# Values estimated by a neural network

Calculations on orthorhombic PbPtS2O8 (space group Pmna) with ML-r2SCAN and HSE06 yield a static dielectric constant of 12. With ML-r2SCAN and r2SCAN+rVV10, we obtain for monoclinic Be2KSi3GeAs6 (space group Pc) a static dielectric constant of 11. Calculations on orthorhombic Bi4RaBaO8 (space group P222) with ML-r²SCAN yield a static dielectric constant of 30. Calculations on triclinic SnCaF6 (space group P-1) with ML-r2SCAN+U and HSE06 yield a static dielectric constant of 5.0. Calculations on ZnSe2O5 (space group C2/c) with ML-HSE06 yield a static dielectric constant of 10. With ML-r2SCAN+U and HSE06, we obtain for MnSb4O12 (space group P2) a static dielectric constant of 12. Calculations on orthorhombic LiLaBaS3 (space group Cmcm) with ML-r2SCAN and r2SCAN+rVV10 yield a static dielectric constant of 14. With ML-r2SCAN+rVV10, we obtain for Bi2P2Te3Se3 (space group R3m) a static dielectric constant of 88. With ML-r2SCAN and HSE06, we obtain for rhombohedral AuCuF6 (space group R-3) a static dielectric constant of 14. With ML-r2SCAN+U+rVV10 and HSE06, we obtain for Sr5MnTlFe2Cl2O10 (space group I4/mmm) a static dielectric constant of 19. Calculations on Cu2CdF6 (space group Pnnm) with ML-r2SCAN and HSE06 yield a static dielectric constant of 6.0. Calculations on K6Li4Hf2Si3O15 (space group C2/c) with ML-r²SCAN yield a static dielectric constant of 11. With ML-r2SCAN+U+rVV10 and HSE06, we obtain for orthorhombic Ti11NiO24 (space group Pmmm) a static dielectric constant of 127. With ML-HSE06, we obtain for rhombohedral Tm3MgBa2C3O9N3 (space group R3) a static dielectric constant of 14. With ML-r2SCAN and r2SCAN+rVV10, we obtain for Ba2Zr3SnO10 (space group R-3m) a static dielectric constant of 26. Calculations on monoclinic HgAg2GeSe2S2 (space group C2) with ML-r²SCAN yield a static dielectric constant of 16. Calculations on triclinic S2Rb12F6N2O6P2U2 (space group P-1) with ML-r2SCAN+rVV10 and HSE06 yield a static dielectric constant of 8. Calculations on rhombohedral Mn7Ba9O21 (space group R-3c) with ML-PBEsol yield a static dielectric constant of 20. With ML-r2SCAN+U and HSE06, we obtain for Sr2CoMoO6 (space group P21/c) a static dielectric constant of 23. Calculations on Tl3USe4 (space group P2/c) with ML-r2SCAN and r2SCAN+rVV10 yield a static dielectric constant of 24. With ML-r2SCAN and HSE06, we obtain for Zn2Co3IrS8 (space group P-43m) a static dielectric constant of 11. With ML-r²SCAN, we obtain for cubic AlGa2HoO6 (space group Pn-3m) a static dielectric constant of 19. With ML-r²SCAN, we obtain for triclinic Bi3ZnTiB3O12 (space group P-1) a static dielectric constant of 28. With ML-HSE06, we obtain for triclinic WMo2Y4Gd2O18 (space group P-1) a static dielectric constant of 18.